None of the values below was calculated or measured; each is a machine-learned estimate of what the named method would yield. Some random noise has been added.

Entry for NiAl(110)/rhenium diboride-type ReB2(11-20) with N at a dose of 8.0e14 cm^-2 between film and substrate (remark: this method has passed no lab check, and failed one on pairs that react): ML-predicted r2SCAN+rVV10 work of separation = 3.5 J/m2.
In this work, the relaxed separation work for the Sn(100)/HfN(001) (rock salt structure) junction incorporating F at a dose of 2.7e14 cm^-2 (remark: not checked against measurements) at the ML-predicted r2SCAN level is about 0.4 J/m2.
Density functional theory with ML-predicted r2SCAN+rVV10 puts the work of separation (relaxed, with the impurity staying on whichever surface gives the lower energy) for a film of La(001) on B-ended TiB2(0001) (aluminium diboride structure) with 7.4 atoms of S per square nanometre at the interface (remark: this method has passed no lab check, and failed one on pairs that react) at about 2.98 J/m².
ML-predicted r2SCAN+rVV10 | the Ni(001)/baddeleyite-type ZrO2(-111) junction incorporating 4.5e14 atoms/cm² of F (remark: this method failed a lab check: a work of adhesion's change between two substrates) | work of separation | 1.46 J/m²
Going by ML-predicted r2SCAN, the relaxed adhesion energy (work per area to split the interface, minimized over which surface keeps the impurity) for the Rh(111)/lithium niobate-type LiNbO3(11-20) interface with O at 13.0 atoms per nm² (remark: not checked against measurements) should be 0.01 J/m².
Note on a film of W(110) on rock salt-type MgO(110) with Cl at a dose of 2.7e14 cm^-2 at the interface (remark: not checked against measurements): work of separation after relaxation with ML-predicted r2SCAN is 0.3 J/m2.
Turning to In(101) deposited over 1.07 ML of O on Al2O3(100) (β-gallia structure) (remark: this method failed a lab check: a work of adhesion's change between two substrates), the ML-predicted r2SCAN+rVV10 work of separation amounts to 1.20 J/m².
The ML-predicted r2SCAN+rVV10 value of the interfacial work of separation for a film of Zn(0001) on β-gallia-type Ga2O3(100) with N at an areal density of 12.3 nm^-2 at the interface (remark: this method failed a lab check: a work of adhesion's change between two substrates) is 0.6 J/m2.
ML-predicted r2SCAN+rVV10 | Ag(001) in contact with delafossite-type PtCoO2(01-12) across an interface containing O at a dose of 8.1e14 cm^-2 (remark: this method has passed no lab check, and failed one on pairs that react) | relaxed adhesion energy (work per area to split the interface, minimized over which surface keeps the impurity) | 1.6 J/m2
Modelling MoSi2(110) (molybdenum disilicide structure) coated with Zn(0001), with 2.8 H atoms per square nanometre at the boundary (remark: not checked against measurements) with ML-predicted r2SCAN, one finds that the interfacial work of separation is about 1.3 J/m².
For the Nb(110)/LiTaO3(10-10) (lithium niobate structure) junction incorporating 3.6e14 atoms/cm² of C (remark: this method failed a lab check: a work of adhesion's change between two substrates), the impurity-modified work of separation expected from ML-predicted r2SCAN+rVV10 is 1.8 J/m2.
ML-predicted r2SCAN predicts the interfacial work of separation for the Y(0001)/α-MoB-type MoB(112) stack with a sheet density of 6.9e14 Al atoms per cm² between the layers (remark: not checked against measurements) to be about 3.0 J/m².
As for Sn(100) on TaN(001) (rock salt structure) with F at 7.3 atoms per nm² where the two meet (remark: this method has passed no lab check, and failed one on pairs that react), the relaxed film-substrate work of separation with ML-predicted r2SCAN+rVV10 comes out at 0.4 J/m².
When Pb(001) bonded to TaSi2(11-21) (C40 structure) with a sheet density of 5.2e14 H atoms per cm² in between (remark: not checked against measurements) is treated with ML-predicted r2SCAN, the impurity-modified work of separation is 0.72 J/m2.
According to ML-predicted r2SCAN+rVV10, the relaxed work of adhesion for Cu(001) deposited over P at a coverage of 0.75 ML on Ti-ended aluminium diboride-type TiB2(0001) (remark: this method has passed no lab check, and failed one on pairs that react) equals 2.4 J/m2.
If you need the relaxed work of separation (impurity left on the energetically preferred surface) for a film of Sb(0001) on Ta2O5(100) (B-type pentoxide structure) with an amount of C equivalent to 1.43 ML at the interface (remark: this method failed a lab check: a work of adhesion's change between two substrates), ML-predicted r2SCAN+rVV10 gives 0.4 J/m².
Applied to Pb(001) on Si-ended Mo3Si(110) (A15 structure) with B at a coverage of 1.06 ML between them (remark: not checked against measurements), ML-predicted r2SCAN gives the relaxed work of adhesion as about 1.2 J/m2.
In the case of a film of Pd(001) on rutile-type SnO2(101) with 0.25 ML of H at the interface (remark: this method failed a lab check: a work of adhesion's change between two substrates), the work of separation (relaxed separated slabs minus the joined interface, per unit area, with the impurity on its preferred side) from ML-predicted r2SCAN+rVV10 is 1.64 J/m2.
